Machine-learning estimates for real and hypothetical materials (not simulated directly):

crystal & space group & system & functional & remark & result \\
\hline
In$_{0.3125}$Ga$_{0.6875}$P/Al$_{0.75}$Ga$_{0.25}$As$_{0.8125}$P$_{0.1875}$ on AlAs$_{0.9375}$P$_{0.0625}$(001) & - & - & ML-HSE06 with spin–orbit coupling & this method failed a lab check & hole barrier from the first layer into the second 0.08 eV \\
amorphous B67Ge18Si15 oxide & - & - & ML-r2SCAN+rVV10 & a learned potential made the glass & formation energy -2.43 eV/atom \\
Ba$_{4}$La$_{3}$ScAl$_{8}$Sb$_{8}$ & #7 & - & ML-r2SCAN+rVV10 & - & plasma frequency 2.10 eV \\
ordered BaTa$_{2}$Se$_{1.5}$S$_{2.5}$ & #26 & - & ML-r2SCAN+rVV10 & - & estimated band gap 0.49 eV \\
Cd$_{4}$TmS$_{3}$ & #47 & - & ML-r2SCAN+rVV10 & - & bulk modulus 55 GPa \\
Bi$_{2}$Se$_{3}$ monolayer contacted by VTe$_{2}$ & - & - & ML-r2SCAN+rVV10 with HSE06 band edges & this method failed a lab check & electron barrier -0.43 eV \\
amorphous Sn41In35W24 oxide & - & - & ML-r2SCAN+rVV10 & a learned potential made the glass & density 6.73 g/cm³ \\
Ca$_{4}$ZrN$_{4}$ & #215 & Ca-site vacancy, in the growth that favours it most & ML-r2SCAN with HSE06 band edges & further charges may be stable & formation energy with Fermi level in mid gap 3.33 eV \\
K2Fe2O(AsO4)2 & Pnma & (100) surface & an ML model of the study of adsorption in HSE06+D4 (starting from r2SCAN's structures) & - & adsorption energy of CO by HSE06+D4 -0.53 eV \\
MnSi$_{35}$C$_{36}$ & #156 & - & ML-r²SCAN & - & bulk modulus 224 GPa \\
amorphous As51Sc49 oxide & - & - & ML-r²SCAN & a learned potential made the glass & formation energy -2.69 eV/atom \\
Ca$_{2}$AgCd$_{2}$V$_{3}$O$_{12}$ & #142 & - & ML-HSE06 & - & estimated band gap 3.70 eV \\